Surrogate-model predictions for possibly hypothetical materials.

* Sn0.59Ti0.41ON0.667 glass: ML-DFT-r2SCAN (remark: a learned potential made the glass) dielectric constant κ (static) 26.4